Estimates, from a fitted model

Columns: ML-estimated thermal conductivity [W/(m K)]; ML-estimated atomic volume Ω [Å³ per atom]; ML-estimated Young's modulus [GPa]
CoOF is 9.6, 10.49, 123
Hf4SiC3 is 28.5, 13.79, 333
ZrRuSb is 9.3, 19.63, 158
ordered Hf0.75Ti0.25O2 is 3.18, 11.31, 246
Sr0.999La0.001F2.001 is 7.6, 16.31, 89
Ag3GeP7 [P21/m, No. 11] is 1.54, 19.27, 94
Ba2As0.4Sb1.6S5 [P21, No. 4] is 0.64, 27.8, 41.4
ordered Hf0.5Zr0.5Si is 27.6, 17.18, 248
Ag4SI2O4 is 0.438, 19.80, 25.7
SrAg2S2 is 1.08, 22.1, 63
Sn0.15Sr0.85Se is 1.24, 29.7, 68
RbAg2I3 [Pnma, No. 62] is 0.163, 37.8, 13.6
Co4MnO7 is 5.8, 9.73, 177
Cu0.45Ag0.5InTe1.84Se0.16 is 1.23, 30.8, 44.6
Sr0.32La0.68B6 [Pm-3m, No. 221] is 57, 10.28, 310
Co4P2Nd is 5.4, 13.48, 202